Surrogate-model predictions for real and hypothetical materials:

ML-DFT-r2SCAN gives Ca5Y2O8 (space group C2/m) a r2SCAN high-frequency relative permittivity of 3.6.
ML-HSE06, on the structure from r2SCAN+rVV10 gives ThO2 (thorium(IV) oxide) (space group No. 60) an electronic contribution to the relative permittivity at the HSE06 level of 4.3.
ML-r2SCAN and r2SCAN+rVV10 gives InAsSe2S2 (space group No. 4) a high-frequency relative permittivity of 6.1.
ML-DFT-r2SCAN gives MgCoInSe4 (space group No. 74) a r2SCAN high-frequency relative permittivity of 10.
ML-DFT-r2SCAN gives Y2Mn2O3Se2 (space group I4/mmm) a high-frequency relative permittivity of 6.3.
ML-DFT-r2SCAN gives GdAuO3 (space group Pnma) a high-frequency relative permittivity of 5.8.
ML-DFT-HSE06 predicts that KNbO(P2O7) (space group No. 14) has a high-frequency relative permittivity of 2.7.
ML-DFT-r2SCAN predicts that SrAl2Si2O8 (strontium aluminosilicate) (space group No. 165) has a r2SCAN high-frequency relative permittivity of 2.5.
ML-r2SCANh gives Ag4LiTa5O15 (space group Pm) a high-frequency relative permittivity of 5.1.
ML-DFT-HSE06 predicts that Te2SI6 (space group No. 174) has a high-frequency relative permittivity of 7.5.
ML-DFT-r2SCAN gives Bi3InSe6 (space group No. 36) a r2SCAN high-frequency relative permittivity of 14.
ML-DFT-HSE06 gives Ca3BiN (space group No. 194) a high-frequency relative permittivity of 9.
ML-DFT-HSE06 predicts that BaMn2(PO4)2 (space group No. 148) has a high-frequency relative permittivity of 3.0.
ML-DFT-r2SCAN gives SiBr2Cl2O4 (space group No. 19) a high-frequency relative permittivity of 3.0.
ML-DFT-r2SCAN predicts that Ag2InAsO4 (space group P1) has a r2SCAN high-frequency relative permittivity of 5.6.
ML-DFT-r2SCAN predicts that La3CuSn2Te3S3 (space group No. 6) has a r2SCAN high-frequency relative permittivity of 12.
ML-DFT-r2SCAN predicts that Na2BeSiSe4 (space group No. 5) has a r2SCAN high-frequency relative permittivity of 4.9.
ML-DFT-HSE06 predicts that Ba2WO5 (space group No. 15) has a high-frequency relative permittivity of 4.0.
ML-r2SCAN and r2SCAN+rVV10 gives Sn2TeSe (space group No. 26) a high-frequency relative permittivity of 20.
ML-DFT-HSE06 predicts that CuGeO3 (copper metagermanate) (space group No. 141) has a high-frequency relative permittivity of 3.4.
ML-DFT-HSE06 predicts that SrCa2Cr3F15 (space group C2/c) has a high-frequency relative permittivity of 2.2.
ML-DFT-r2SCAN predicts that Y6Si2CN10 (space group R-3c) has a r2SCAN high-frequency relative permittivity of 6.0.
ML-r2SCAN+U and HSE06 gives Mg3FeO4 (space group No. 15) a high-frequency relative permittivity of 3.4.
ML-DFT-r2SCAN predicts that SrGa2As2 (space group No. 194) has a r2SCAN high-frequency relative permittivity of 12.